| formula | symmetry | system | theory | remark | result |
|---|---|---|---|---|---|
| RbAl(NH2)4 | P4/n | - | ML-r2SCAN+rVV10 | - | effective mass (holes) 7 m0 |
| LiCu<sub>3</sub>O<sub>4</sub> | P-1, no. 2 | (111)-oriented surface | ML-r2SCAN meta-GGA | - | WF 5.4 eV |
| Nd<sub>3</sub>WO<sub>6</sub>(BO<sub>3</sub>) | P6<sub>3</sub>, no. 173 | - | ML-r2SCAN meta-GGA | - | bulk modulus K 130 GPa |
| β-Al1.25Ga0.75O3/β-Ga2O3 on β-Ga2O3(−201) | - | - | an ML model of a dielectric-dependent hybrid + spin-orbit coupling | this method failed a lab check | VBO (β-Al<sub>1.25</sub>Ga<sub>0.75</sub>O<sub>3</sub> − β-Ga<sub>2</sub>O<sub>3</sub>) -0.3 eV |
| K<sub>3</sub>SnTe<sub>3</sub> | C2/m, no. 12 | - | ML-r2SCAN+rVV10 | - | effective mass (holes) 1.0 m0 |
| YCuO<sub>2</sub> | P4/mmm, no. 123 | (001)-oriented surface | ML-r2SCAN+rVV10 | - | surface energy γ 1.2 J/m^2 |
| CsZnTiOF5 | Imma | - | ML-PBE0 | - | formation energy per atom -3.1 eV per atom |
| Cs2B2Se7 | C2/c | - | ML-r2SCAN+rVV10 | - | effective mass (holes) 2.9 m0 |
| B2Sb3H9CS9 | P21/c | - | ML-r2SCAN+rVV10 | - | formation energy per atom -0.3 eV per atom |
| Sr<sub>6</sub>Pu<sub>3</sub>Ga<sub>2</sub>Pd<sub>3</sub>O<sub>20</sub> | C2/m, no. 12 | - | ML-PBEsol+U | - | optical dielectric constant 8 |
| Pd2Bi3 | I4/mmm | neutral Bi vacancy, Bi-rich | ML-r2SCAN meta-GGA | - | formation energy 1.0 eV |
| amorphous Sc0.8Zn0.2O1.4 on GaN | - | - | ML-r2SCAN with hybrid band edges | a learned potential made the glass; this method failed a lab check | CBO (Sc<sub>0.8</sub>Zn<sub>0.2</sub>O<sub>1.4</sub> − GaN) 1.5 eV |
| ordered CdSe<sub>0.25</sub>S<sub>0.75</sub> | Pmn2<sub>1</sub>, no. 31 | N<sub>Se</sub>, optimal growth conditions for forming the defect | ML-r2SCAN+rVV10 with HSE06 band edges | further charges may be stable | defect formation energy at mid-gap 3.0 eV |
| film of Cu<sub>3</sub>Au (100) (Pm-3m) on AgAuF<sub>4</sub> (112) (I4/mcm) | - | - | ML-r2SCAN+rVV10 with HSE06 band edges | this method failed a lab check | Schottky barrier height for electrons 1.0 eV |
| La<sub>7</sub>ScTa<sub>16</sub>Nb<sub>8</sub>N<sub>48</sub> | P-1, no. 2 | - | ML-r2SCAN and r2SCAN+rVV10 | - | optical dielectric constant 10 |
| YCuP<sub>2</sub> | P4/nmm, no. 129 | - | ML-r2SCAN meta-GGA | - | bulk modulus K 105 GPa |
| AgCrTiSe<sub>4</sub> | Pna2<sub>1</sub>, no. 33 | F<sub>Se</sub>, optimal growth conditions for forming the defect | ML-r2SCAN+rVV10 with HSE06 band edges | further charges may be stable | defect formation energy at mid-gap 1.0 eV |
| Ac<sub>4</sub>Mg<sub>3</sub>Se<sub>9</sub> | R3, no. 146 | temperature: 300 | ML-r2SCAN meta-GGA | - | average LTC at 300 K excluding isotope scattering, from r2SCAN Boltzmann transport calculations 0.6 W/(m·K) |
| TiB on InAs(110) | - | - | ML-r2SCAN with HSE06 band edges | this method failed a lab check | Schottky barrier height for electrons -0.5 eV |
| Ti2CuC | P63/mmc | (10-10) surface | an ML model of the study of adsorption in HSE06+D4 (starting from r2SCAN's structures) | - | E<sub>ads</sub>(H) from HSE06+D4 -1.1 eV |
| Pmc21 AlInN2(010) [wurtzite (10-10)] on R-3c AlF3(0001) | - | - | ML-r2SCAN+rVV10 with HSE06 band edges | - | VBO (AlInN<sub>2</sub> − AlF<sub>3</sub>) 5.1 eV |
| SrGa2Cl8 | P2/c | - | ML-r2SCAN+rVV10 | - | effective mass (holes) 7 m0 |
| Zr<sub>7</sub>C<sub>6</sub> | C2/m, no. 12 | Zr vacancy hopping, path: the easiest | ML-r2SCAN on a learned potential's paths | - | migration energy 3.6 eV |
| cubic CoAl2O4 (100)/cubic Tl2PtCl6 (100) heterojunction | - | - | ML-r2SCAN+rVV10 with HSE06 band edges | - | VBO (CoAl<sub>2</sub>O<sub>4</sub> − Tl<sub>2</sub>PtCl<sub>6</sub>) 0.3 eV |
| glassy Ga<sub>10</sub>Ge<sub>25</sub>Se<sub>65</sub> | - | - | ML-HSE06 hybrid DFT | a learned potential made the glass | estimated band gap (tail states excluded) 2.2 eV |
| Cu4O(O2) | P-6m2 | - | ML-HSE06 hybrid DFT | - | estimated VBM–CBM gap 1.4 eV |
| glassy 93ZrO<sub>2</sub>·7Al<sub>2</sub>O<sub>3</sub> | - | - | ML-r2SCAN with HSE06's shift | a learned potential made the glass; this method failed a lab check | estimated Tauc gap energy E<sub>T</sub> 5.1 eV |
| Cd0.25Zn0.75O/Al0.9375Ga0.0625N on Al0.0625Ga0.9375N(0001) | - | - | ML-HSE06 + spin-orbit coupling | this method failed a lab check | CBO (Al<sub>0.9375</sub>Ga<sub>0.0625</sub>N − Cd<sub>0.25</sub>Zn<sub>0.75</sub>O) 1.7 eV |
| glassy 67HfO<sub>2</sub>-24.9SrO-8.1B<sub>2</sub>O<sub>3</sub> (mol%) | - | - | ML-r2SCAN+rVV10 | a learned potential made the glass | tensile modulus 102 GPa |
| TiPdGe | F-43m, no. 216 | (100)-oriented surface, from the bulk band edges | ML-r2SCAN meta-GGA | - | ionization energy 4.5 eV |
| bilayer SnGa2S4 | - | - | ML-r2SCAN+rVV10 | this method failed a lab check | ideal work of separation 0.33 J/m^2 |
| La3Te3AlGe2 | P-62m | - | ML-r2SCAN meta-GGA | - | formation energy per atom -1.2 eV per atom |